- In2W3O12 (Pbcn, orthorhombic), In_W–W_In double antisite, charge: 0: ML-DFT-r2SCAN energy to exchange two nearby atoms 4.90 eV
- Bi3AlTe6 (Cmc21): ML-r2SCAN+rVV10 bulk modulus 34.0 GPa
- Cs48BiSb3O28 (Cmmm): ML-r2SCAN+rVV10 predicted band gap 0.06 eV
- Sr2ZnAs2 (Cmc21, orthorhombic), As vacancy defect, under the most favorable growth conditions for the defect: ML-r2SCAN+rVV10 with HSE06 band edges (remark: further charges may be stable) formation energy with Fermi level in mid gap 1.38 eV
- BiScO2 (P-1, triclinic), (100) facet: ML-r2SCAN+rVV10 surface energy 0.84 J/m2
- amorphous SiAsSbTeS (atomic ratio Si:As:Sb:Te:S = 20:23:20:26:11): ML-r2SCAN+D3 (remark: a learned potential made the glass) formation energy -0.01 eV/atom
- Ca3YRhO6 (R-3c, rhombohedral): ML-DFT-HSE06 electronic permittivity 4.13
- CaLaGe3 (Fddd, orthorhombic), (111) facet: ML-DFT-r2SCAN work function 3.37 eV
- TlSbO2 (Pbcm, orthorhombic), native Sb interstitial: ML-DFT-HSE06 (remark: further charges may be stable) transition level above valence band (+1/0) 1.95 eV
- LaCu3Ge2 (Cmmm, orthorhombic), (110) facet: ML-RPBE adsorption energy of N by RPBE 0.00 eV
- scheelite-type LiScF4: ML-r2SCAN+rVV10 bulk modulus 101 GPa
- K3Ac2CrTe6 (C2/m, monoclinic): ML-DFT-HSE06 predicted band gap 1.47 eV